Surrogate-model predictions

## LiPd (10-10)/TiGa3 (101) junction
ML-predicted r²SCAN+rVV10 results
work of separation: 3 J/m²

## Fd-3m PrMg2(100) on I4/mmm MoSi2(001)
ML-predicted r²SCAN+rVV10 results
work of separation: 3.15 J/m²

## Fe3Si (111)/β-Co (111) junction
ML-predicted r²SCAN+rVV10 results
work of separation: 4.61 J/m²

## CrB (111)/Pd (111) junction
ML-predicted r²SCAN+rVV10 results
work of separation: 4.08 J/m²

## Ca (110)/Cs2O (10-14) junction
ML-predicted r²SCAN+rVV10 results
remark: this method failed a lab check: work of separation
work of separation: 0.89 J/m²

## RhSi (100)/RuB2 (001) junction
ML-predicted r²SCAN+rVV10 results
work of separation: 3.73 J/m²

## Fm-3m LiCl(100) on P21/c NdS2(100)
ML-predicted r²SCAN+rVV10 results
work of separation: 0.42 J/m²

## rhombohedral Al2O3 (01-12)/BeO (10-10) junction
ML-predicted r²SCAN+rVV10 results
work of separation: 1.18 J/m²

## WB (001)/Y2BiO2 (001) junction
ML-predicted r²SCAN+rVV10 results
work of separation: 3.03 J/m²

## Cd (0001)/MoSi-terminated A15-structured Mo3Si (001)
ML-predicted r²SCAN+rVV10 results
remark: this method has passed no lab check, and failed one on pairs that react
work of separation: 1.81 J/m²

## SrMg (100)/cubic CdS (100) junction
ML-predicted r²SCAN+rVV10 results
remark: this method failed a lab check: work of separation
work of separation: 2.5 J/m²

## Fm-3m HgF2(110) on R3m MoS2(0001)
ML-predicted r²SCAN+rVV10 results
work of separation: 0.36 J/m²